In place of calculations or measurements, all entries below give a machine-learned model's estimate of what the named method would yield. Some random noise has been added.

Our ML-predicted HSE06 estimate of the binding energy (neutral pair from neutral constituents, energy cost of separating the pair) for a substitutional In impurity paired with a substitutional Fe impurity in diamond-cubic Ge (Fd-3m, #227) is 0.1 eV.
At the ML-predicted HSE06 level, the binding energy (positive if they attract) (between neutral defects) for a Cd_Ge-v_Ge pair in Ge is 1.7 eV.
The ML-predicted HSE06 value of the binding energy of the complex (energy released on pairing) for neutral pair from neutral constituents for the As_Ge-F_i complex in zinc-blende Si0.5Ge0.5 (ordered alloy) is 1.2 eV.
The table lists the ML-predicted HSE06 interstitial trapping energy (energy before capture minus energy after, neutral charge states throughout) for one O atom in an interstitial position held at a monovacancy with four Be substituted in its first shell in Si (silicon) as 2.5 eV.
Next is a single Ni interstitial attached to the S2V complex in diamond-cubic Ge (Fd-3m), where ML-predicted HSE06 puts the neutral-interstitial binding energy at 2.4 eV.
Note that the ML-predicted HSE06 binding energy of the complex (neutral defects, positive = bound) for Cr on Si's site next to vanadium on Ge's site in zinc-blende SiGe (F-43m, an ordered alloy) is about 3.10 eV.
The ML-predicted HSE06 data give the complex binding energy (isolated defects minus complex) for neutral pair from neutral constituents for a Li$_{Ge}$-Ag$_{Si}$ pair in zinc-blende SiGe (an ordered alloy) as about 1.4 eV.
For reference, the ML-predicted HSE06 pair binding energy (neutral pair from neutral constituents, > 0 is attractive) for a substitutional Co atom neighboring a substitutional Se atom in diamond cubic Si is 2.57 eV.
For a system consisting of a defect pair of interstitial Ru and interstitial Na in diamond cubic silicon, the ML-predicted HSE06 Eb (neutral defects, positive = bound) is about 1.0 eV.
The neutral-interstitial binding energy that ML-predicted HSE06 assigns to the complex formed when one Pd atom in an interstitial position joins the vacancy-dopant cluster Sb4V in diamond-cubic germanium (Fd-3m, cubic) is 1.5 eV.
This section concerns a Ni-on-Ge substitution neighboring a Be-on-Si substitution in zinc-blende Si₀.₅Ge₀.₅ (F4̄3m, cubic, atomically ordered alloy), whose Eb for neutral defects (isolated defects minus complex) in ML-predicted HSE06 is 0.37 eV.
Question: For a Mo_Si-Au_i pair in Si, what is the complex binding energy (neutral defects, positive = bound) in ML-predicted HSE06? Answer: 3.0 eV.
Here the vacancy-dopant cluster binding energy (amount by which the neutral cluster lies below all its isolated neutral parts) for a vacancy decorated with one Be and three Se on adjacent substitutional sites in Ge is given by ML-predicted HSE06 as about 7.2 eV.
The value we adopt for the ML-predicted HSE06 binding energy (positive if they attract) (between neutral defects) of Ba<sub>Si</sub>-Sb<sub>Si</sub> in Si is 1.6 eV.
If ML-predicted HSE06 is used for a pair made of aluminum on a lattice site and phosphorus on a lattice site in α-Ge, the resulting pair binding energy (neutral pair from neutral constituents, positive means attraction) is 1.7 eV.
The short answer is that the ML-predicted HSE06 binding energy (positive if they attract) (between neutral defects) for N on Si's site next to interstitial Ti in diamond cubic Si (Fd-3m) is about 2.2 eV.
The ML-predicted HSE06 result for the pair binding energy (neutral pair from neutral constituents, positive means attraction) of the Ca-Zn pair (CaSi–ZnSi) in diamond cubic Si is 1.7 eV.
Modelling a Zn–Au defect pair (Zn_i–Au_i) in elemental silicon-I with ML-predicted HSE06, one finds that the complex binding energy (neutral pair from neutral constituents, positive = bound) is 1.15 eV.
